# A fitted model's guesses for possibly hypothetical materials

ML-DFT-r2SCAN gives Ba₂Hf₇O₁₆ [R3̄, no. 148] a phonon contribution to the Helmholtz free energy (T = 1000 K) of -236 meV atom⁻¹.

ML-DFT-r2SCAN gives C₁₇H₁₂N₂ [P1̄, no. 2] a phonon contribution to the Helmholtz free energy (T = 1000 K) of 44 meV atom⁻¹.

ML-DFT-r2SCAN predicts that Mg₅Au₁₀Ga₁₆ [F4̄3m, no. 216] has a phonon contribution to the Helmholtz free energy (T = 1000 K) of -477 meV atom⁻¹.

ML-r2SCAN+rVV10 gives BiCl3 [R-3] a phonon contribution to the Helmholtz free energy (T = 1000 K) of -495 meV atom⁻¹.